Estimated by a model fitted to DFT

Formula, Functional, Remark, Ideal work of separation [J/m²]
I4/mcm Hf2Ge(101) on Fm-3m Na2Se(111), surrogate r2SCAN+rVV10, this method failed a lab check: work of separation, 0.7